# Learned estimates of DFT results for real and hypothetical materials (not calculations)

Crystal, Symmetry, Case, Method, Remark, Result
cubic BeS (110)/cubic LaB₆ (111) stack, -, -, ML-r²SCAN+rVV10, this method failed a lab check, work of separation 0.68 J/m²
Y₂Ni₂Ag (110), No. 127, -, ML-r2SCAN, -, work function 3.57 eV
KNaTe, No. 62, substitutional antimony impurity at the tellurium site, ML-HSE06, further charges may be stable, transition level above valence band (+1/0) 0.40 eV
L12 HfIr₃ (110)/orthorhombic SrSnO₃ (010) interface, -, -, ML-r²SCAN+rVV10 with HSE06 band edges, this method failed a lab check, electron barrier 0.55 eV
monolayer WSSe (Se side down) on Tl(0001), -, -, ML-r²SCAN+rVV10, -, unrelaxed work of separation 0.41 J/m²
tetragonal PbF₄ (001)/hexagonal Si₃N₄ (101̄0), -, -, ML-r²SCAN+rVV10 with HSE06 band edges, -, valence offset (film less substrate) -2.32 eV
amorphous tantalum scandium silicon oxide (Ta₀.₄₉Sc₀.₃₃Si₀.₁₈O₂.₀₈), -, -, an ML model of a learned potential, -, density 5.44 g/cm³
Y3As4Ge2, P-62m, (10-11) surface, ML-RPBE, -, adsorption energy of H by RPBE -0.27 eV